Machine-learning estimates for real and hypothetical materials (not simulated directly).

We ran ML-r²SCAN on a learned potential's paths on oxygen vacancy migration in tetragonal ScTaO4 (I-4) (ion charge: -2, path: the easiest) and found that its diffusion barrier is 0.8 eV.
When copper hopping between interstitial positions in orthorhombic Cu2ZnVS4 (Pmn21) (ion charge: 1, path: the easiest) is calculated with ML-HSE06 on a learned potential's paths, the diffusion barrier is 0.1 eV.
We ran ML-r²SCAN on a learned potential's paths on oxygen vacancy migration in tetragonal RbBaTaNb4O9 (P4mm) (path: the easiest) and found that its diffusion barrier is 1.7 eV.
We ran ML-HSE06 on a learned potential's paths on oxygen hopping between interstitial positions in cubic ordered Cd0.125Zn0.875O (F-43m) (path: the easiest) and found that its diffusion barrier is 1.2 eV.
When Cu migration by the vacancy mechanism in TiCu3 (Fm-3m) (path: the easiest) is calculated with ML-r²SCAN on a learned potential's paths, the diffusion barrier is 0.6 eV.
When cobalt hopping between interstitial positions in hexagonal CoIn (P63/mmc) (path: the easiest) is calculated with ML-r²SCAN on a learned potential's paths, the diffusion barrier is 0.9 eV.
We ran ML-HSE06 on a learned potential's paths on sulfur vacancy migration in orthorhombic Na2NiS2 (Cmc21) (ion charge: -2, path: the easiest) and found that its diffusion barrier is 1.0 eV.
When scandium hopping between interstitial positions in orthorhombic Sc3NbIn (Cmcm) (path: the easiest) is calculated with ML-r²SCAN on a learned potential's paths, the diffusion barrier is 0.3 eV.
We ran ML-r²SCAN on a learned potential's paths on silver vacancy migration in orthorhombic Ag3PS4 (Pmn21) (ion charge: 1, path: the easiest) and found that its diffusion barrier is 0.3 eV.
We ran ML-HSE06 on a learned potential's paths on Sr migration by the interstitial mechanism in SrCaP2 (P-62m) (charge: 2, path: the easiest) and found that its diffusion barrier is 0.6 eV.
We ran ML-HSE06 on a learned potential's paths on copper vacancy migration in monoclinic SrCeCu2O4 (P2/m) (ion charge: 2, path: the easiest) and found that its diffusion barrier is 1.2 eV.
We ran ML-r²SCAN on a learned potential's paths on calcium hopping between interstitial positions in orthorhombic Ba2CaS3 (Pnma) (ion charge: 2, path: the easiest) and found that its diffusion barrier is 0.9 eV.
We ran ML-r²SCAN on a learned potential's paths on oxygen hopping between interstitial positions in infinite-layer CaCuO2 (path: the easiest) and found that its diffusion barrier is 1.1 eV.
We ran ML-r²SCAN on a learned potential's paths on scandium hopping between interstitial positions in trigonal K5Sc4Si4Mo2Pb24 (P3m1) (path: the easiest) and found that its diffusion barrier is 0.9 eV.
When copper hopping between interstitial positions in tetragonal Cu2FeSnS4 (I-42m) (ion charge: 1, path: the easiest) is calculated with ML-r²SCAN on a learned potential's paths, the diffusion barrier is 0.2 eV.
We ran ML-HSE06 on a learned potential's paths on cesium vacancy migration in monoclinic ordered Cs0.5Rb0.5Bi (P21/c) (ion charge: 3, path: the easiest) and found that its diffusion barrier is 0.4 eV.
We ran ML-r²SCAN on a learned potential's paths on cobalt hopping between interstitial positions in orthorhombic VCoP (Pnma) (path: the easiest) and found that its diffusion barrier is 1.3 eV.
When tungsten vacancy migration in triclinic Nb4WO13 (P1) (ion charge: 2, path: the easiest) is calculated with ML-r²SCAN on a learned potential's paths, the diffusion barrier is 2.9 eV.
We ran ML-HSE06 on a learned potential's paths on Zn migration by the vacancy mechanism in Be2Al10Zn3O20 (P-1) (charge: 1, path: the easiest) and found that its diffusion barrier is 0.9 eV.
When scandium vacancy migration in orthorhombic Sc5GaTe8O25 (Cmm2) (ion charge: 3, path: the easiest) is calculated with ML-HSE06 on a learned potential's paths, the diffusion barrier is 2.1 eV.
We ran ML-r²SCAN+rVV10 on a learned potential's paths on Te migration by the interstitial mechanism in K2Y5Ag3Te10 (P21/c) (path: the easiest) and found that its diffusion barrier is 0.5 eV.
When oxygen hopping between interstitial positions in PdCrO2 delafossite (path: the easiest) is calculated with ML-r²SCAN+U on a learned potential's paths, the diffusion barrier is 1.1 eV.
When oxygen vacancy migration in orthorhombic InTaO4 (Cmmm) (ion charge: -2, path: the easiest) is calculated with ML-r²SCAN on a learned potential's paths, the diffusion barrier is 1.2 eV.
When F migration by the vacancy mechanism in DyMoO4F (C2/m) (charge: -1, path: the easiest) is calculated with ML-HSE06 on a learned potential's paths, the diffusion barrier is 0.9 eV.
When indium hopping between interstitial positions in cubic InP (F-43m) (ion charge: 3, path: the easiest) is calculated with ML-r²SCAN on a learned potential's paths, the diffusion barrier is 0.9 eV.
When magnesium vacancy migration in tetragonal MgIn2SiP4 (I-4) (ion charge: 3, path: the easiest) is calculated with ML-r²SCAN+rVV10 on a learned potential's paths, the diffusion barrier is 1.3 eV.
We ran ML-HSE06 on a learned potential's paths on silver vacancy migration in tetragonal AgInTe2 (I-42d) (ion charge: 1, path: the easiest) and found that its diffusion barrier is 0.8 eV.
When oxygen vacancy migration in rhombohedral TlNiP3O9 (R3) (ion charge: -2, path: the easiest) is calculated with ML-r²SCAN+U on a learned potential's paths, the diffusion barrier is 0.8 eV.
When oxygen hopping between interstitial positions in orthorhombic AgAl11O17 (Cmcm) (ion charge: 2, path: the easiest) is calculated with ML-r²SCAN on a learned potential's paths, the diffusion barrier is 1.2 eV.
We ran ML-HSE06 on a learned potential's paths on O migration by the vacancy mechanism in Gd2O3 (Ia-3) (charge: -2, path: the easiest) and found that its diffusion barrier is 0.9 eV.
We ran ML-r²SCAN on a learned potential's paths on boron vacancy migration in tetragonal Rh4Al3B2 (P4/mmm) (path: the easiest) and found that its diffusion barrier is 1.5 eV.
We ran ML-r²SCAN on a learned potential's paths on rhodium vacancy migration in rhombohedral K3MnRh3S8 (R-3m) (ion charge: 1, path: the easiest) and found that its diffusion barrier is 1.9 eV.